Estimated by a model fitted to DFT

* corundum Al2O3, oxygen-vacancy-assisted migration of oxygen-site bromine, +1 charge state: ML-r²SCAN migration barrier 4.86 eV
* 4H-SiC, fluorine-platinum pair (F_i–Pt_C): ML-HSE (remark: shallow levels aren't counted) charge-state transition level (3+/2+) referenced to the VBM 0.53 eV
* cubic Sc2O3, oxygen-zinc pair (O_i–Zn_Sc): estimated HSE pairing energy (> 0 is attractive) for (Zn_Sc-O_i)^{0} formed from Zn_Sc^{0} + O_i^{0} 0.76 eV
* InP (space group F-43m), Te migration by the interstitial mechanism, zinc-blende, charge 0: ML-r²SCAN migration barrier 0.94 eV
* HfZrO4 (space group #7), zirconium-tantalum pair (Zr_i–Ta_Hf), modeled as an ordered alloy: ML-predicted HSE pairing energy (> 0 is attractive) for (Ta_Hf-Zr_i)^{0} formed from Ta_Hf^{0} + Zr_i^{0} 1.09 eV
* anatase TiO2, tin-arsenic pair (Sn_Ti–As_O): surrogate HSE pairing energy (> 0 is attractive) for Fermi level at the host's own trapped hole's level 0.07 eV
* baddeleyite-type HfO2, hydrogen-potassium pair (H_i–K_Hf): ML-estimated HSE pairing energy (> 0 is attractive) for (K_Hf-H_i)^{4-} formed from K_Hf^{3-} + H_i^{-} -0.06 eV
* Si2N2O (space group Cmc21), C on N's site next to interstitial Ni: ML-HSE (remark: shallow levels aren't counted) charge-state transition level (2+/+) referenced to the VBM 0.16 eV
* low quartz (SiO2), hydrogen-cadmium pair (H_i–Cd_Si): ML-predicted HSE pairing energy (> 0 is attractive) for (Cd_Si-H_i)^{-} formed from Cd_Si^{2-} + H_i^{+} 3.45 eV
* rock-salt TaC, carbon-vacancy-assisted migration of carbon-site magnesium: estimated r²SCAN migration barrier 3.93 eV
* beta-Si3N4 (space group P63/m), Se on N's site next to interstitial O: ML-HSE (remark: shallow levels aren't counted) charge-state transition level (+/-) referenced to the VBM 1.67 eV
* monoclinic Ga2O3, lithium-lanthanum pair (Li_Ga–La_Ga): ML-predicted HSE pairing energy (> 0 is attractive) for neutral pair from neutral constituents 1.09 eV
* bixbyite In2O3 (space group Ia-3), Ga on In's site next to interstitial Fe: ML-predicted HSE pairing energy (> 0 is attractive) for (Ga_In-Fe_i)^{2+} formed from Ga_In^{0} + Fe_i^{2+} 0.48 eV
* MgO (space group Fm-3m), B on Mg's site next to Hf on Mg's site: surrogate HSE (remark: shallow levels aren't counted) charge-state transition level (+/0) referenced to the VBM 5.48 eV
* rhombohedral LaAlO3 (space group R-3c), Mg on La's site next to Ta on La's site: ML-predicted HSE (remark: shallow levels aren't counted) charge-state transition level (+/0) referenced to the VBM 4.16 eV
* GaN, vanadium interstitial next to a germanium-for-gallium substitution: surrogate HSE (remark: shallow levels aren't counted) charge-state transition level (3+/2+) referenced to the VBM 1.54 eV
* Ge, zinc-magnesium pair (Zn_Ge–Mg_Ge): surrogate HSE (remark: shallow levels aren't counted) charge-state transition level (2-/3-) referenced to the VBM 0.49 eV
* tetragonal SnO, Ti_i diffusion, +1 charge state: ML-r²SCAN migration barrier 1.1 eV
* TiC (space group Fm-3m), Pd migration by the vacancy mechanism, rock-salt, on C's site, paired with a vacancy of C: ML-r²SCAN migration barrier 4.54 eV
* diamond (C), lithium-oxygen pair (Li_i–O_C): surrogate HSE pairing energy (> 0 is attractive) for (O_C-Li_i)^{2+} formed from O_C^{+} + Li_i^{+} 0.23 eV
* monoclinic ZrO2, lithium-carbon pair (Li_Zr–C_O): surrogate HSE pairing energy (> 0 is attractive) for (C_O-Li_Zr)^{-} formed from C_O^{2+} + Li_Zr^{3-} 2.59 eV
* CaF2 (space group #225), manganese-magnesium pair (Mn_Ca–Mg_Ca): surrogate HSE pairing energy (> 0 is attractive) for EF at midgap 0.14 eV
* wurtzite AlN (space group P63mc), As on N's site next to Ti on Al's site: estimated HSE (remark: shallow levels aren't counted) charge-state transition level (3+/2+) referenced to the VBM 0.22 eV
* zinc-blende GaAs (space group F-43m), Mg on Ga's site next to Nb on Ga's site: surrogate HSE (remark: shallow levels aren't counted) charge-state transition level (+/0) referenced to the VBM 0.67 eV
* bulk 2H-WSe2, Ga_i diffusion, +1 charge state: surrogate HSE migration barrier 1.29 eV
* wurtzite ZnO (space group P63mc), As on Zn's site next to interstitial Co: ML-HSE (remark: shallow levels aren't counted) charge-state transition level (4+/3+) referenced to the VBM 0.77 eV
* hexagonal La2O3 (space group P-3m1), Al on La's site next to interstitial Fe: ML-predicted HSE pairing energy (> 0 is attractive) for (Al_La-Fe_i)^{-} formed from Al_La^{-} + Fe_i^{0} 0.63 eV
* InGaZnO4 (space group #10), lithium-beryllium pair (Li_Zn–Be_Zn), modeled as an ordered alloy: surrogate HSE pairing energy (> 0 is attractive) for (Be_Zn-Li_Zn)^{+} formed from Be_Zn^{+} + Li_Zn^{0} 0.31 eV
* ZnTe, hafnium-germanium pair (Hf_Zn–Ge_Zn): ML-HSE pairing energy (> 0 is attractive) for (Ge_Zn-Hf_Zn)^{0} formed from Ge_Zn^{0} + Hf_Zn^{0} 0.27 eV
* ZnS (space group F-43m), Hf migration by the interstitial mechanism, zinc-blende, charge +2: estimated HSE migration barrier 1.4 eV
* hafnon (HfSiO4), vacancy-beryllium pair (v_O–Be_Hf): ML-HSE (remark: shallow levels aren't counted) charge-state transition level (0/2-) referenced to the VBM 4.69 eV
* zinc-blende BAs, Ge_i diffusion, +1 charge state: estimated HSE migration barrier 1.73 eV